Surrogate-model predictions

compound	space group	system	method	pairing energy for Fermi energy at the valence band edge (positive means attraction) [eV]
diamond cubic Si	Fd-3m	interstitial Ni next to interstitial vanadium (V, which isn't a vacancy)	ML-DFT-HSE06	0.19